A fitted model's guesses for real and hypothetical materials.

When 81SiO₂-10.1Y₂O₃-8.9B₂O₃ glass (mol%) is calculated with ML-DFT (r2SCAN) (remark: a learned potential made the glass), the ε(0) is 5.7.

We ran an ML model of the study of adsorption in HSE06+D4 (starting from r²SCAN's structures) on the (100) surface of CdAlGeAs₃ [I4̄, No. 82] and found that its energy of adsorption of CO from the D4-corrected HSE06 hybrid functional is -0.6 eV.

We ran ML-r²SCAN+rVV10 with HSE06 band edges on an Os(0001) [P6₃/mmc]/Bi₂Te₃(0001) [R3̄m] Schottky contact (remark: this method failed a lab check) and found that its n-type barrier height is -0.7 eV.

We ran ML-r²SCAN+rVV10 with HSE06 band edges on Ni(001) on LiGaO2(010) (β-NaFeO2 structure) and found that its n-type barrier height is 1.6 eV.